Surrogate-model predictions

crystal & theory & remark & result \\
\hline
Rh$_{2}$P(110) (Fm$\bar{3}$m)/CoGa(110) (Pm$\bar{3}$m) interface & ML-predicted r2SCAN+rVV10 & - & ideal work of separation (W$_{sep}$) 3.7 J m-2 \\
V$_{3}$Ge(111) (Pm$\bar{3}$n)/HfTe$_{2}$(0001) (P$\bar{3}$m1) interface & ML-predicted r2SCAN+rVV10 & - & ideal work of separation (W$_{sep}$) 2 J m-2 \\
P4/mbm Hf3Ge2(110) on Pm-3m CsBr(110) & ML-predicted r2SCAN+rVV10 & this method failed a lab check: work of separation & ideal work of separation (W$_{sep}$) 0.7 J m-2 \\
P63/mmc MnAs(10-10) on Im-3m Mo(100) & ML-predicted r2SCAN+rVV10 & - & ideal work of separation (W$_{sep}$) 3.3 J m-2 \\
Fe(110) on Pd2Si(0001) (Fe2P structure) & ML-predicted r2SCAN+rVV10 & this method has passed no lab check, and failed one on pairs that react & separation work 3.5 J m-2 \\
Zr$_{2}$InN(0001) (P6$_{3}$/mmc)/Zr$_{2}$Ni(101) (I4/mcm) interface & ML-predicted r2SCAN+rVV10 & - & ideal work of separation (W$_{sep}$) 3.2 J m-2 \\
P63/mmc MnSb(10-10) on P63mc PbI2(0001) & ML-predicted r2SCAN+rVV10 & this method failed a lab check: work of separation & ideal work of separation (W$_{sep}$) 0.2 J m-2 \\
Pm-3m RuAl(100) on Pbcn V2C(111) & ML-predicted r2SCAN+rVV10 & - & ideal work of separation (W$_{sep}$) 5.6 J m-2 \\
P4/nmm ZrS(001) on Pm-3m Pd3Sn(100) & ML-predicted r2SCAN+rVV10 & - & ideal work of separation (W$_{sep}$) 1.9 J m-2 \\
Al(001) bonded to orthorhombic perovskite-structured CaSnO$_{3}$(001) & ML-predicted r2SCAN+rVV10 & this method failed a lab check: a work of adhesion's change between two substrates & separation work 2.5 J m-2 \\
FeAl$_{6}$(001) (Cmcm)/Cu$_{3}$PSe$_{4}$(010) (Pmn2$_{1}$) interface & ML-predicted r2SCAN+rVV10 & this method failed a lab check: work of separation & ideal work of separation (W$_{sep}$) 1.8 J m-2 \\
NbIr$_{3}$(111) (Pm$\bar{3}$m)/Co$_{2}$FeAl(110) (Fm$\bar{3}$m) interface & ML-predicted r2SCAN+rVV10 & - & ideal work of separation (W$_{sep}$) 4.7 J m-2 \\
TiAl$_{3}$(001) (I4/mmm)/SrCuAs(10$\bar{1}$0) (P6$_{3}$/mmc) interface & ML-predicted r2SCAN+rVV10 & this method failed a lab check: work of separation & ideal work of separation (W$_{sep}$) 1.7 J m-2 \\
In(101) on Sr-ended SrHfO3(101) (orthorhombic perovskite structure) & ML-predicted r2SCAN+rVV10 & this method failed a lab check: a work of adhesion's change between two substrates & separation work 0.7 J m-2 \\
Cr$_{3}$Si(100) (Pm$\bar{3}$n)/LaMg(100) (Pm$\bar{3}$m) interface & ML-predicted r2SCAN+rVV10 & - & ideal work of separation (W$_{sep}$) 2.9 J m-2 \\
Fm-3m LaH2(111) on Im-3m W(110) & ML-predicted r2SCAN+rVV10 & - & ideal work of separation (W$_{sep}$) 2.5 J m-2 \\
LaZn(110) (Pm$\bar{3}$m)/LaRh$_{2}$(100) (Fd$\bar{3}$m) interface & ML-predicted r2SCAN+rVV10 & - & ideal work of separation (W$_{sep}$) 2.8 J m-2 \\
LaNi$_{2}$(111) (Fd$\bar{3}$m)/SrAg$_{5}$(0001) (P6/mmm) interface & ML-predicted r2SCAN+rVV10 & - & ideal work of separation (W$_{sep}$) 2.1 J m-2 \\
Im-3m Na(100) on Pm-3m Ti3AlC(100) & ML-predicted r2SCAN+rVV10 & - & ideal work of separation (W$_{sep}$) 0.9 J m-2 \\
ZrAl$_{3}$(001) (I4/mmm)/CdTe(100) (F$\bar{4}$3m) interface & ML-predicted r2SCAN+rVV10 & this method failed a lab check: work of separation & ideal work of separation (W$_{sep}$) 1.2 J m-2 \\
Tl(0001) bonded to HfO$_{2}$(001) (baddeleyite type) & ML-predicted r2SCAN+rVV10 & this method failed a lab check: a work of adhesion's change between two substrates & separation work 0.6 J m-2 \\
ErAs(100) (Fm$\bar{3}$m)/PtP$_{2}$(100) (Pa$\bar{3}$) interface & ML-predicted r2SCAN+rVV10 & this method failed a lab check: work of separation & ideal work of separation (W$_{sep}$) 1.7 J m-2 \\
Pm-3m LaPb3(110) on I-43d Cu15Si4(110) & ML-predicted r2SCAN+rVV10 & - & ideal work of separation (W$_{sep}$) 2.2 J m-2 \\
Zr(10$\bar{1}$1) (P6$_{3}$/mmc)/MoN(10$\bar{1}$0) (P6$_{3}$mc) interface & ML-predicted r2SCAN+rVV10 & - & ideal work of separation (W$_{sep}$) 4.4 J m-2 \\
Nb$_{3}$Te$_{4}$(10$\bar{1}$0) (P6$_{3}$/m)/CaSb$_{2}$O$_{6}$(10$\bar{1}$2) (P$\bar{3}$1m) interface & ML-predicted r2SCAN+rVV10 & this method failed a lab check: work of separation & ideal work of separation (W$_{sep}$) 1.7 J m-2 \\
LaS(100) (Fm$\bar{3}$m)/Tm(10$\bar{1}$0) (P6$_{3}$/mmc) interface & ML-predicted r2SCAN+rVV10 & - & ideal work of separation (W$_{sep}$) 1.4 J m-2 \\
Zr$_{5}$Al$_{3}$C(10$\bar{1}$0) (P6$_{3}$/mcm)/ThP(100) (Fm$\bar{3}$m) interface & ML-predicted r2SCAN+rVV10 & - & ideal work of separation (W$_{sep}$) 1.8 J m-2 \\
La(111) bonded to B-terminated aluminium diboride-structured AlB$_{2}$(0001) & ML-predicted r2SCAN+rVV10 & this method has passed no lab check, and failed one on pairs that react & separation work 3.7 J m-2 \\
Ta$_{2}$B(001) (I4/mcm)/PaN(111) (Fm$\bar{3}$m) interface & ML-predicted r2SCAN+rVV10 & - & ideal work of separation (W$_{sep}$) 4.1 J m-2 \\
Ir(100) (Fm$\bar{3}$m)/CuAu(001) (P4/mmm) interface & ML-predicted r2SCAN+rVV10 & - & ideal work of separation (W$_{sep}$) 4.7 J m-2 \\
Pd$_{3}$Sn(111) (Pm$\bar{3}$m)/NbAu$_{2}$(10$\bar{1}$0) (P6/mmm) interface & ML-predicted r2SCAN+rVV10 & - & ideal work of separation (W$_{sep}$) 4.1 J m-2 \\
NbN(100) (Fm$\bar{3}$m)/Sr$_{2}$Ru$_{3}$O$_{10}$(10$\bar{1}$) (C2/m) interface & ML-predicted r2SCAN+rVV10 & - & ideal work of separation (W$_{sep}$) 3.4 J m-2 \\